Properties predicted by machine learning for possibly hypothetical materials (not simulated directly).

Within ML-r2SCAN meta-GGA, Al₂Ge₃N₄ (space group Cc) is found to have a Young's modulus (Y) of 181 GPa.
Mo₂TlZrU₂S₂ (space group R3̄m) was studied in ML-r2SCAN meta-GGA, where its Young's modulus (Y) equals 136 GPa.
Within ML-r2SCAN meta-GGA, orthorhombic Mo₃Al₂O₁₂ is found to have a Young's modulus (Y) of 96 GPa.
Within ML-r2SCAN meta-GGA, Ba4Lu2Fe2O11 (space group Pmc21) is found to have a Young's modulus (Y) of 151 GPa.
Within ML-r2SCAN meta-GGA, NiRh₂Si (space group P4/mmm) is found to have a Young's modulus (Y) of 273 GPa.
C₈H₁₀BrN₃O₂ (space group Cc) was studied in ML-r²SCAN+rVV10, where its Young's modulus (Y) equals 15.0 GPa.
Ru₂Cr₇Ta₁₅C₁₁ (space group Imm2) was studied in ML-r2SCAN meta-GGA, where its Young's modulus (Y) equals 395 GPa.
Within ML-r2SCAN meta-GGA, Fe6Ir7Ga (space group R-3) is found to have a Young's modulus (Y) of 285 GPa.